Surrogate-model predictions

film of Mo2C (010) on SnSe (100) (Pnma); ML-predicted r²SCAN+rVV10 (remark: this method failed a lab check: work of separation); separation work: 2.03 J m⁻²
P-3m1 NiTe2(0001) on Pnma Ca3SiO(110); ML-predicted r²SCAN+rVV10 (remark: this method failed a lab check: work of separation); separation work: 1.51 J m⁻²
Cu(001) on S-ended Ti2SC(0001) (211 MAX structure); ML-predicted r²SCAN+rVV10 (remark: this method has passed no lab check, and failed one on pairs that react); ideal work of separation (W_sep): 2.07 J m⁻²
Cu (001) coating on Ti-ended Ti2AlN (0001); ML-predicted r²SCAN+rVV10 (remark: this method has passed no lab check, and failed one on pairs that react); ideal work of separation (W_sep): 4.64 J m⁻²
film of NiMnSb (100) on ZnGa2O4 (100); ML-predicted r²SCAN+rVV10 (remark: this method failed a lab check: work of separation); separation work: 2.85 J m⁻²
film of YPt2 (111) on NbIr (110); ML-predicted r²SCAN+rVV10; separation work: 4.19 J m⁻²
Im-3m Mo(111) on P63/mmc Ti(10-10); ML-predicted r²SCAN+rVV10; separation work: 5.4 J m⁻²
film of SrPd5 (0001) on Er (0001); ML-predicted r²SCAN+rVV10; separation work: 4.61 J m⁻²
film of IrSi (101) on SrH2 (011); ML-predicted r²SCAN+rVV10 (remark: this method failed a lab check: work of separation); separation work: 1.39 J m⁻²
film of Nb5Se4 (100) on Al2TiO5 (010); ML-predicted r²SCAN+rVV10 (remark: this method failed a lab check: work of separation); separation work: 0.86 J m⁻²
film of V3B4 (110) on Mo3B2 (100); ML-predicted r²SCAN+rVV10; separation work: 4.83 J m⁻²
film of YGe (001) on Sc5Ge3 (10-10); ML-predicted r²SCAN+rVV10; separation work: 2.27 J m⁻²
film of hexagonal C (0001) on CaUO4 (01-12); ML-predicted r²SCAN+rVV10 (remark: this method failed a lab check: work of separation); separation work: 0.25 J m⁻²
film of Ca (100) on PrCd (111); ML-predicted r²SCAN+rVV10; separation work: 1.41 J m⁻²
film of CuAu (101) on ZnSnAs2 (101); ML-predicted r²SCAN+rVV10 (remark: this method failed a lab check: work of separation); separation work: 1.19 J m⁻²
film of PbSb2O6 (10-12) on BeSe (100); ML-predicted r²SCAN+rVV10; separation work: 2.16 J m⁻²
film of cubic C (110) on KNO3 (11-20); ML-predicted r²SCAN+rVV10; separation work: 1.2 J m⁻²
P4/mmm FePd(001) on Cmcm La3TaO7(001); ML-predicted r²SCAN+rVV10 (remark: this method failed a lab check: work of separation); separation work: 1.66 J m⁻²
P63/mmc Ti2AlN(10-10) on C2/m SrBi2O4(100); ML-predicted r²SCAN+rVV10 (remark: this method failed a lab check: work of separation); separation work: 0.73 J m⁻²
Fm-3m TiC(100) on Pnma Ni2Si(001); ML-predicted r²SCAN+rVV10; separation work: 2.93 J m⁻²
film of Ca (110) on Fe3Al (100); ML-predicted r²SCAN+rVV10; separation work: 2.09 J m⁻²
P63/mmc CrSb(10-10) on I41/amd YSi2(103); ML-predicted r²SCAN+rVV10; separation work: 1.52 J m⁻²
film of Mo2B (001) on V3Sn (100); ML-predicted r²SCAN+rVV10; separation work: 4.88 J m⁻²
film of PbTe (100) on RbF (100); ML-predicted r²SCAN+rVV10; separation work: 0.26 J m⁻²
film of TaS3 (10-1) on CrB (021); ML-predicted r²SCAN+rVV10; separation work: 2.77 J m⁻²
C2/m NbTe2(20-1) on Pnma MoGe2(101); ML-predicted r²SCAN+rVV10; separation work: 1.08 J m⁻²
CuAu(101) on TaN-ended TaN(10−11) (tungsten carbide structure); ML-predicted r²SCAN+rVV10 (remark: this method has passed no lab check, and failed one on pairs that react); ideal work of separation (W_sep): 2.4 J m⁻²
film of IrAs3 (100) on ZnTe (100); ML-predicted r²SCAN+rVV10; separation work: 0.8 J m⁻²
film of SnWO4 (010) on AlAs (110); ML-predicted r²SCAN+rVV10; separation work: 0.44 J m⁻²
film of Si (110) on Rb2PtS2 (013); ML-predicted r²SCAN+rVV10; separation work: 1.01 J m⁻²
film of zinc-blende BN (111)B on BaI2 (001); ML-predicted r²SCAN+rVV10; separation work: 0.73 J m⁻²
film of LaOF (101) on Li2Te (111); ML-predicted r²SCAN+rVV10; separation work: 0.54 J m⁻²